Estimated by a model fitted to DFT

Task: estimate the ML-r2SCAN+rVV10 result for tetragonal TaO2 (110) on hexagonal WSe2 (0001) (remark: this method failed a lab check: work of separation).
Answer: interface separation energy 0.34 J/m2